Within ML-r²SCAN+rVV10, Ta2Si3Te6W9Se15 (P-1) is found to have a crystal density of 8.28 g/cc.